Estimated by a model fitted to DFT

crystal; symmetry; system; functional; association energy (neutral defects, > 0 is attractive) [eV]
monoclinic HfO2; P21/c, #14; W_Hf–W_Hf complex; surrogate hybrid DFT (HSE06); 0.17
4H-SiC; -; Cu_i–B_C complex; surrogate hybrid DFT (HSE06); 3.32